Nb2S9 [P-1], Ga on S's site by ML-r²SCAN+rVV10 with HSE06 band edges (remark: further charges may be stable) → transition level above valence band (+1/0) 0.3 eV
orthorhombic SrCaSi(001) on top of hexagonal CdSe(10-10) by ML-r²SCAN+rVV10 with HSE06 band edges → valence offset (film less substrate) 1.5 eV
Hf3Al2N [P4132] by ML-DFT (r2SCAN) → bulk modulus 157 GPa
rhombohedral Ga$_2$In$_3$ [R-3m] by ML-DFT (r2SCAN) → plasma frequency 9.1 eV
monoclinic PaNaRb$_2$S$_4$ [P2/m], Ce incorporated on the Na sublattice (Ce$_{Na}$) by ML-hybrid DFT (HSE06) (remark: further charges may be stable) → transition level above valence band (+1/0) 2.4 eV
trirutile MgSb$_2$O$_6$(001)/tetragonal Ba$_2$ZnN$_2$(001) interface by ML-r²SCAN+rVV10 (remark: this method failed a lab check) → work of separation 2.2 J/m²
a-Si–C–N (30 at.% Si, 30 at.% C and 40 at.% N, ρ = 2.972 g/cm³) by ML-r²SCAN+rVV10 (remark: a learned potential made the glass) → formation energy -0.5 eV/atom
amorphous B$_9$Hf$_{82}$W$_9$ alloy by ML-DFT (r2SCAN) (remark: a learned potential made the glass) → density 13.7 g/cm³